Machine-learned estimates follow: all values approximate what the named method would give, and none is a calculation or measurement. Some random noise has been added.

With exchange and correlation described by ML-predicted r2SCAN, the impurity-modified work of separation for a film of Pt(001) on PtCoO2(11-20) (delafossite structure) with Cl at 12.7 atoms per nm² at the interface (remark: not checked against measurements) is 1.4 J/m².
Using ML-predicted r2SCAN, we find that the relaxed work of adhesion for the CuZn(110)/wurtzite-type GaN(10-10) boundary decorated with an amount of B equivalent to 0.88 ML (remark: not checked against measurements) is 2.16 J/m2.
For the relaxed separation work for the interface between Zn(0001) and ζ-Fe2N-type W2C(101) containing 7.1 atoms/nm² of O (remark: this method has passed no lab check, and failed one on pairs that react), the ML-predicted r2SCAN+rVV10 value is about 1.0 J/m².
The ML-predicted r2SCAN+rVV10 value of the work of separation (relaxed, with the impurity staying on whichever surface gives the lower energy) for the Au(001)/baddeleyite-type HfO2(-111) stack with 3.4 Cl atoms per square nanometre between the layers (remark: this method failed a lab check: a work of adhesion's change between two substrates) is about 0.5 J/m².
The ML-predicted r2SCAN data give the interfacial work of separation (both surfaces relaxed, impurity retained by the one that binds it more strongly) for an overlayer of Ag(111) on rutile-type IrO2(110) with 11.4 atoms of O per square nanometre at the buried interface (remark: not checked against measurements) as 2.18 J/m².
The value we adopt for the ML-predicted r2SCAN+rVV10 relaxed work of separation (impurity left on the energetically preferred surface) of W-ended tungsten carbide-type WC(0001) covered first with O at 0.71 monolayer coverage and then with Ag(111) (remark: this method has passed no lab check, and failed one on pairs that react) is 0.9 J/m².
The relaxed work of adhesion for the Ti(0001)-on-WC-ended W2C(110) (ζ-Fe2N structure) interface carrying Al at a coverage of 2/3 ML (remark: not checked against measurements), according to ML-predicted r2SCAN, is about 4.45 J/m2.
